Machine-learning estimates, not calculations

Crystal, Theory, Remark, Result
orthorhombic FeAl6(100) deposited on hexagonal Re(10-11), ML-predicted r2SCAN+rVV10, -, interface separation energy 4.6 J m⁻²
tetragonal Sr2Nb5O9(001) deposited on rhombohedral Sr2NI(0001), ML-predicted r2SCAN+rVV10, this method failed a lab check: work of separation, interface separation energy 0.52 J m⁻²
Pt(111) on NbSi2(11−21) (C40 structure), ML-predicted r2SCAN+rVV10, "this method has passed no lab check, and failed one on pairs that react", work of interfacial separation per unit area 4.74 J m⁻²
tetragonal MnGa(001) deposited on B2 NdZn(111), ML-predicted r2SCAN+rVV10, -, interface separation energy 2.88 J m⁻²